melt-quenched amorphous zinc germanium tungsten indium oxide (Zn₀.₃₉Ge₀.₃₄W₀.₁₉In₀.₀₈O₁.₇₆) | ML-r2SCAN with HSE06's shift (remark: a learned potential made the glass; this method failed a lab check) | predicted Tauc optical gap: 4.06 eV
melt-quenched amorphous Te-Sn-Se-As (25 at.% Sn, 17 at.% Se and 10 at.% As, balance Te) | ML-r2SCAN with HSE06's shift (remark: a learned potential made the glass; this method failed a lab check) | predicted Tauc optical gap: 0.47 eV
melt-quenched amorphous Ge-In-As (42 at.% In and 4 at.% As, balance Ge) | ML-r2SCAN with HSE06's shift (remark: a learned potential made the glass; this method failed a lab check) | predicted Tauc optical gap: 0.31 eV
amorphous As27Y14Se59 | ML-r2SCAN with HSE06's shift (remark: a learned potential made the glass; this method failed a lab check) | predicted Tauc optical gap: 1.72 eV
melt-quenched amorphous Se-As-Ge (19 at.% As and 15 at.% Ge, balance Se) | ML-r2SCAN with HSE06's shift (remark: a learned potential made the glass; this method failed a lab check) | predicted Tauc optical gap: 1.73 eV
melt-quenched amorphous aluminum boron hafnium oxide (Al₀.₅₂B₀.₂₉Hf₀.₁₉O₁.₅₉₅) | ML-r2SCAN with HSE06's shift (remark: a learned potential made the glass; this method failed a lab check) | predicted Tauc optical gap: 6.10 eV
melt-quenched amorphous germanium tellurium niobium titanium oxide (Ge₀.₂₉Te₀.₂₈Nb₀.₂₄Ti₀.₁₉O₂.₁₂) | ML-r2SCAN with HSE06's shift (remark: a learned potential made the glass; this method failed a lab check) | predicted Tauc optical gap: 3.95 eV
amorphous Ge39Sb19Te20S22 | ML-r2SCAN with HSE06's shift (remark: a learned potential made the glass; this method failed a lab check) | predicted Tauc optical gap: 0.46 eV
melt-quenched amorphous Se-Sb-Te (7 at.% Sb and 7 at.% Te, balance Se) | ML-r2SCAN with HSE06's shift (remark: a learned potential made the glass; this method failed a lab check) | predicted Tauc optical gap: 1.18 eV
melt-quenched amorphous Si-Sr-O (cation ratio Si:Sr = 94:6) | ML-r2SCAN with HSE06's shift (remark: a learned potential made the glass; this method failed a lab check) | predicted Tauc optical gap: 7.28 eV
melt-quenched amorphous SiAlZrON (19.8 at.% Si, 12.1 at.% Al, 8.5 at.% Zr, 29.8 at.% O and 29.8 at.% N) | ML-r2SCAN with HSE06's shift (remark: a learned potential made the glass; this method failed a lab check) | predicted Tauc optical gap: 3.77 eV
amorphous Si72Hf16Zr12 oxide | ML-r2SCAN with HSE06's shift (remark: a learned potential made the glass; this method failed a lab check) | predicted Tauc optical gap: 5.99 eV